These calculated values have been blurred a little, so none is exact

Compound, Space group, Case, Theory, Remark, Result
wurtzite GaN, P63mc, Cd_Ga-H_i pair, approximate HSE06, -, charge-neutral pair binding energy 4.18 eV
hexagonal La2O3, -, Zr at a site normally held by La immediately neighbouring substitutional Hf on the La site, approximate HSE06, -, defect-pair binding energy for Hf_La(+1) + Zr_La(-1) → Hf_La–Zr_La(0) 0.55 eV
alpha-Al2O3, R-3c, C_O-N_O pair, approximate HSE06, -, binding energy (positive if they attract) (C_O(+2) + N_O(0) → C_O–N_O(+2)) 3.1 eV
HfZrO4, Pc, "Mg on the Hf site next to N on the O site, an ordered alloy", approximate HSE06, the host may rearrange around Mg_Hf–N_O(0), fixed-charge binding energy (q = 0) 0.92 eV
bulk 2H-MoS2, -, nearest-neighbor pair of a S vacancy and Ta at a Mo site, approximate HSE06, -, binding energy (positive if they attract) (Fermi level at mid-gap) 0.11 eV
wurtzite AlN, P63mc, Hf on Al's site next to a vacancy of N, approximate HSE06, -, binding energy for Hf_Al(+1) + v_N(+1) → Hf_Al–v_N(+2) -0.46 eV
alpha-quartz SiO2, P3221, first-neighbour pair formed by S at a site normally held by O and the Ge_Si substitutional defect, approximate HSE06, -, binding energy (positive if they attract) (Ge_Si(0) + S_O(0) → Ge_Si–S_O(0)) 0.52 eV
m-ZrO2, -, complex of substitutional aluminum on the zirconium sublattice and a nitrogen atom occupying an oxygen site, approximate HSE06, -, binding energy at E_F = the conduction band's bottom -0.4 eV
germanium, -, P on Ge's site next to Sb on Ge's site, approximate HSE06, -, "binding energy, neutral complex from neutral partners 0.12 eV"
diamond (C), -, Si substituting for C and Si on the C sublattice on neighbouring sites, approximate HSE06, -, binding energy (positive if they attract) (between neutral defects) -3.14 eV
4H-SiC, P63mc, C_i interstitial beside a Sc atom occupying a Si site, approximate HSE06, -, neutral binding energy 1.66 eV
2H-WSe2, P63/mmc, N-on-Se substitution next to a vacancy left by a missing W atom, approximate HSE06, -, binding energy of the complex formed via N_Se(-1) + v_W(0) → N_Se–v_W(-1) -0.15 eV